A fitted model's guesses for materials that may not exist (not simulated directly):

ScNiZn (space group Cmcm), (010) facet
functional: ML-r2SCAN+rVV10
surface formation energy: 1.79 J/m^2

Hf3Nb9VTe14 (space group P2/c), (010) facet
functional: ML-DFT-r2SCAN
surface formation energy: 0.51 J/m^2

Zn2BiSb3 (space group P4_1), (120) facet
functional: ML-r2SCAN+rVV10
surface formation energy: 0.52 J/m^2

CeW2Si2C (space group P4/mmm), (101) facet
functional: ML-DFT-r2SCAN
surface formation energy: 2.04 J/m^2

boron subphosphide (B6P) (space group R-3m), (20-25) facet
functional: ML-r2SCAN+rVV10
surface formation energy: 3.32 J/m^2

Fr2Rb2PdSe2Cl2 (space group Cmmm), (010) surface
functional: ML-r2SCAN+rVV10
surface formation energy: 0.31 J/m^2

RbGa3Ag3SbTe5 (space group Amm2), (010) facet
functional: ML-r2SCAN+rVV10
surface formation energy: 0.42 J/m^2

Sc5In2Sn4As2P4 (space group I-42d), (001) surface
functional: ML-r2SCAN+rVV10
surface formation energy: 0.73 J/m^2